Surrogate-model predictions

* P63/mmc TiSe(10-10) on Pnma NiGe(001): ML-estimated r2SCAN+rVV10 work per unit area to separate the interface into two free surfaces 1.13 J/m^2
* P-6m2 InSe(0001) on P-3m1 MgBr2(0001): ML-estimated r2SCAN+rVV10 work per unit area to separate the interface into two free surfaces 0.17 J/m^2
* WC (10-10) (P-6m2) covered by MoB (001) (I41/amd): ML-estimated r2SCAN+rVV10 work per unit area to separate the interface into two free surfaces 4.94 J/m^2
* Y5Si3 (0001) (P63/mcm) covered by Pd (111) (Fm-3m): ML-estimated r2SCAN+rVV10 work per unit area to separate the interface into two free surfaces 3.81 J/m^2
* HfO2 (100) (Pca21) covered by Cr3C (011) (Pnma): ML-estimated r2SCAN+rVV10 (remark: this method failed a lab check: work of separation) work per unit area to separate the interface into two free surfaces 2.66 J/m^2
* F-43m BeS(110) on R-3c AlF3(01-12): ML-estimated r2SCAN+rVV10 work per unit area to separate the interface into two free surfaces 0.87 J/m^2
* I4/mcm Mo2B(001) on Pm-3m Ti3AlN(100): ML-estimated r2SCAN+rVV10 work per unit area to separate the interface into two free surfaces 3.89 J/m^2
* Sb (0001)/N-terminated Ti3AlN (001): ML-estimated r2SCAN+rVV10 (remark: this method has passed no lab check, and failed one on pairs that react) reversible work per unit area to separate the interface into two free surfaces 1.87 J/m^2
* ZnO (0001)A (P63mc) covered by V3Si (111) (Pm-3n): ML-estimated r2SCAN+rVV10 (remark: this method failed a lab check: work of separation) work per unit area to separate the interface into two free surfaces 3.96 J/m^2
* SrAgP (0001) (P63/mmc) covered by LaGa2 (0001) (P6/mmm): ML-estimated r2SCAN+rVV10 (remark: this method failed a lab check: work of separation) work per unit area to separate the interface into two free surfaces 1.96 J/m^2
* CuI (0001)B (P63mc) covered by TiRe (111) (Pm-3m): ML-estimated r2SCAN+rVV10 (remark: this method failed a lab check: work of separation) work per unit area to separate the interface into two free surfaces 1.97 J/m^2
* YGe (111) (Cmcm) covered by BaAg2 (011) (Imma): ML-estimated r2SCAN+rVV10 work per unit area to separate the interface into two free surfaces 1.14 J/m^2
* Th (111) (Fm-3m) covered by Mo3Si (111) (Pm-3n): ML-estimated r2SCAN+rVV10 work per unit area to separate the interface into two free surfaces 3.78 J/m^2
* Cu2GeTe3 (121) (Imm2) covered by Mg (0001) (P63/mmc): ML-estimated r2SCAN+rVV10 work per unit area to separate the interface into two free surfaces 1.02 J/m^2
* Fm-3m Pt(100) on R-3m AgScO2(0001): ML-estimated r2SCAN+rVV10 (remark: this method failed a lab check: work of separation) work per unit area to separate the interface into two free surfaces 2.16 J/m^2
* RuSi (110) (P213) covered by ScAlN2 (110) (Pmc21) [wurtzite (10-10)]: ML-estimated r2SCAN+rVV10 work per unit area to separate the interface into two free surfaces 2.74 J/m^2
* Pb (001)/CoSi (110): ML-estimated r2SCAN+rVV10 (remark: this method has passed no lab check, and failed one on pairs that react) reversible work per unit area to separate the interface into two free surfaces 1.25 J/m^2
* P-3m1 SnSe2(0001) on F-43m AlAs(111)A: ML-estimated r2SCAN+rVV10 work per unit area to separate the interface into two free surfaces 1.05 J/m^2
* AlN (11-20) (P63mc) covered by RbAgO (110) (I4/mmm): ML-estimated r2SCAN+rVV10 work per unit area to separate the interface into two free surfaces 0.77 J/m^2
* BaS3 (100) (P-421m) covered by Nb4AlC3 (0001) (P63/mmc): ML-estimated r2SCAN+rVV10 (remark: this method failed a lab check: work of separation) work per unit area to separate the interface into two free surfaces 3.87 J/m^2
* I4/mmm NbGa3(101) on P3121 BeF2(10-10): ML-estimated r2SCAN+rVV10 (remark: this method failed a lab check: work of separation) work per unit area to separate the interface into two free surfaces 0.6 J/m^2
* Pnma PdSi(101) on Fm-3m HoN(100): ML-estimated r2SCAN+rVV10 (remark: this method failed a lab check: work of separation) work per unit area to separate the interface into two free surfaces 1.6 J/m^2
* CuAu3 (100) (Pm-3m) covered by RuO2 (101) (P42/mnm): ML-estimated r2SCAN+rVV10 work per unit area to separate the interface into two free surfaces 1.66 J/m^2
* Bi2S3 (100) (Pnma) covered by Li2PdO2 (001) (Immm): ML-estimated r2SCAN+rVV10 work per unit area to separate the interface into two free surfaces 0.42 J/m^2